crystal, theory, work per unit area to rigidly separate the interface [J/m²]
monolayer MoSi2N4 on Sb(0001), ML-r²SCAN+rVV10, 0.2
monolayer MoSSe (S side down) on Mg(10-10), ML-r²SCAN+rVV10, 0.7
monolayer WSi2N4 on Re(0001), ML-r²SCAN+rVV10, 0.5
NiSi2(111)/1L-HfS2 junction, ML-r²SCAN+rVV10, 0.5
Ga(010)/1L-GeS junction, ML-r²SCAN+rVV10, 1.1
Sb(01-12)/1L-ZrSe2 junction, ML-r²SCAN+rVV10, 0.4
monolayer PdS2 on VS2, ML-r²SCAN+rVV10, 0.3
monolayer MoS2 on Cu3Au(111), ML-r²SCAN+rVV10, 0.8
TiC(100)/1L-PdSe2 junction, ML-r²SCAN+rVV10, 1.0
monolayer SnS2 on Pb(100), ML-r²SCAN+rVV10, 0.5
graphite/1L-SnSe junction, ML-r²SCAN+rVV10, 0.3
Mo(111)/1L-PtTe2 junction, ML-r²SCAN+rVV10, 2.6